Properties predicted by machine learning for known or invented materials (not simulated directly)

Crystal	Space group	System	Theory	Close anti-site pair energy [eV]
Sn2MoO6	No. 136	single Mo ↔ Sn site swap, charge: 0	ML-r2SCAN+U	-0.17
Ca8Pd7Ag	No. 221	single Ag ↔ Pd site swap, charge: 0	ML-DFT-r2SCAN	-0.10
Zr24P8H	No. 3	single Zr ↔ P site swap, charge: 0	ML-r2SCAN+rVV10	2.85
ScCrC2	P63/mmc	Cr and Sc on each other's sites, charge: 0	ML-DFT-r2SCAN	2.56
Nb4AlN3	No. 194	single Al ↔ Nb site swap, charge: 0	ML-DFT-r2SCAN	2.18
TbYTiPdO7	No. 2	single Pd ↔ Y site swap, charge: 0	ML-DFT-r2SCAN	2.49
LiMg7Ti8O24	No. 146	single Mg ↔ Li site swap, charge: 0	ML-r2SCAN+U	-0.20
Cu3As (tricopper arsenide)	No. 59	single Cu ↔ As site swap, charge: 0	ML-DFT-r2SCAN	0.94
Mg3Sb2O8	P-1	Mg and Sb on each other's sites, charge: 0	ML-DFT-r2SCAN	2.52
CsCdIrBr6	No. 149	single Cd ↔ Ir site swap, charge: 0	ML-r2SCAN+rVV10	0.75
NiSe (nickel selenide)	No. 194	single Ni ↔ Se site swap, charge: 0	ML-DFT-r2SCAN	5.02
Cu2CdSiS4	No. 7	single Cd ↔ Cu site swap, charge: 0	ML-DFT-r2SCAN	0.40
Sr3Ag2Al7	No. 99	single Ag ↔ Al site swap, charge: 0	ML-DFT-r2SCAN	-0.06
NbRuSn	F-43m	Nb and Ru on each other's sites, charge: 0	ML-DFT-r2SCAN	0.89
Ba2Ca12Ru5	No. 166	single Ru ↔ Ca site swap, charge: 0	ML-DFT-r2SCAN	2.38
Pr5Si3N9	No. 64	single Si ↔ Pr site swap, charge: 0	ML-DFT-r2SCAN	5.52